These calculated values have been blurred a little, so none is exact

- corundum (Al2O3), complex of Ge on the Al site and a H interstitial: approximate HSE06 fixed-charge binding energy (q = 0) 1.21 eV
- baddeleyite-type HfO2, S on the O sublattice in the first coordination shell of the Ta_Hf substitutional defect: approximate HSE06 (remark: a level of S_O–Ta_Hf may be missing) +1/0 charge-state transition energy above the VBM 4.65 eV
- hafnon, HfSiO4, single Si atom replacing Hf adjacent to Al occupying one Si site: approximate HSE06 (remark: Al_Si–Si_Hf can rearrange into a lower defect; the host may rearrange around Al_Si–Si_Hf(+2); the host may rearrange around Si_Hf(+2)) binding energy (positive if they attract) (Al_Si(0) + Si_Hf(+2) → Al_Si–Si_Hf(+2)) 0.74 eV
- bixbyite In2O3, Zr_In-Zr_In pair: approximate HSE06 binding energy with the Fermi level at mid-gap -0.39 eV
- alpha-SnO [P4/nmm], Y on Sn's site next to a vacancy of O: approximate HSE06 (remark: Y_Sn–v_O(+3) has rearranged away from the named sites; Y_Sn–v_O(+1) has rearranged away from the named sites) +3/+1 ionization level above the VBM -0.44 eV
- sinoite (Si2N2O), Si vacancy: approximate HSE06 (remark: the host may rearrange around v_Si(-2); v_Si can rearrange into a lower defect) transition level above valence band (0/-2) 3.31 eV
- α-quartz SiO2, +1 state of the As interstitial, unpaired electrons: 2: approximate r2SCAN (remark: The lowest form's or the saddle's largest moves, in the smaller cell and then in HSE06, add up to over 0.8 Å, so HSE06's value is less sure) activation energy for migration (along [0 0 1]) 0.31 eV
- monoclinic ZrO2, C_O substitution next to a titanium atom occupying a zirconium site: approximate HSE06 binding energy (positive if they attract) (C_O(-2) + Ti_Zr(0) → C_O–Ti_Zr(-2)) 0.65 eV
- w-AlN, Y occupying one Al site with one Zr atom in place of a host Al atom as its nearest neighbour: approximate HSE06 binding energy (positive if they attract) (between neutral defects) 0.79 eV
- diamond cubic Si [Fd-3m], S at a site normally held by Si and substitutional P on the Si site on neighbouring sites: approximate HSE06 complex binding energy, P_Si(+1) + S_Si(0) → P_Si–S_Si(+1) 1.15 eV
- HfZrO4 [Pc], La_Hf-N_O complex, an ordered alloy: approximate HSE06 thermodynamic charge transition level (+2/0) from the valence band 2.37 eV
- 2H-MoS2 [P63/mmc], F_S-N_S complex: approximate HSE06 binding energy with pair and constituents neutral 1.51 eV